Surrogate-model predictions

Formula	System	Method	Result
wurtzite GaN	complex formed by substitutional yttrium on the gallium site and substitutional arsenic on the nitrogen site	ML-HSE06 hybrid DFT	binding energy (positive if they attract) (As_N(+1) + Y_Ga(0) + 3 h⁺ → As_N–Y_Ga(+4)) 0.01 eV
ferroelectric orthorhombic HfO2	complex formed by a chromium interstitial and substitutional calcium on the hafnium site	surrogate HSE06 hybrid DFT	binding energy (positive if they attract) (between neutral defects) 5.83 eV